Surrogate-model predictions

formula, space group, system, method, remark, result
monoclinic Ga2O3, -, interstitial H atom directly beside Sb substituting for Ga, surrogate HSE06, -, binding energy associated with Sb_Ga(0) + H_i(+1) → Sb_Ga–H_i(+1) 0.3 eV
monoclinic HfO2, P21/c, vacancy left by a missing O atom adjacent to Li on the Hf sublattice, ML-HSE06, shallow levels aren't counted, ε(+1/-1) − E_V 1.32 eV
YF3, Pnma, "As_F bound to a nearest-neighbour F vacancy in the +1 charge state, orthorhombic", surrogate r2SCAN, -, energy barrier for diffusion (excluding formation) 1.38 eV
hexagonal La2O3, -, nearest-neighbour pair of one Si atom in place of a host La atom and the N_O substitutional defect, surrogate HSE06, -, binding energy (Fermi level at mid-gap) 0.58 eV
α-quartz SiO2, -, As_Si-Ca_Si pair, estimated HSE06, -, binding energy (Fermi level at the conduction band's bottom) -1.19 eV
alpha-Ge, -, complex of interstitial Li and a Li interstitial, surrogate HSE06, shallow levels aren't counted, location of ε(+2/0) above the valence band edge 0.63 eV
wurtzite GaN, -, Mn on the Ga sublattice paired with Mn occupying one Ga site at nearest-neighbour distance, ML-HSE06, -, "energy lowering upon pairing, Mn_Ga(-1) + Mn_Ga(0) → Mn_Ga–Mn_Ga(-1) 0.46 eV"
4H-SiC, -, Be on Si's site next to interstitial Cl, surrogate HSE06, -, equilibrium binding energy at the conduction band's bottom 1.09 eV